Estimates, from a fitted model

# ML-estimated band gap [eV]; ML-estimated thermal conductivity [W/(m K)]; ML-estimated formation enthalpy per atom [eV/atom]; ML-estimated volume per atom [Å³]; ML-estimated characteristic Debye temperature [K]
CsBa2TeS6: 2.38 0.67 -1.3 30.5 190
ordered Te0.5S0.5Pb: 0.34 1.26 -0.42 29.7 170
RbLaSiS4: 3.91 1.03 -1.7 26.5 230
Ba2Ir2O7: 0.06 2.02 -1.8 14.19 300
GdNd3B4O12: 6.08 2.62 -3.4 11.83 470
Mg2Mo2O7 (Imma, no. 74): 2.37 3.36 -2.4 12.84 470
Tl2FeO4: 1.87 2.73 -1.2 14.61 240
RbLu7O11: 5.42 3.46 -3.7 14.42 370
Lu(InO2)3: 3.29 9.0 -2.4 13.21 410
Cs2Hg3I7.36O0.64: 2.26 0.213 -0.8 43.2 86
Ba3Sc2Ir3O14: 0.34 2.42 -2.3 13.61 350
TlTm0.73Er0.27S2: 1.99 1.07 -1.6 25.3 210
KYbTe2 (R-3m, no. 166): 1.64 1.38 -1.5 34.1 160
Sn2SbS1.58Se0.42I3: 1.55 0.469 -0.40 33.1 150
Gd2AlVTe7: 0.27 0.72 -1.0 29.0 180
NaCuSeCl: 1.70 1.14 -1.0 22.0 210